SrTa on amorphous ZrO2; ML-r²SCAN (remark: a learned potential made the glass; this method failed a lab check); effective work function (EWF) 3.5 eV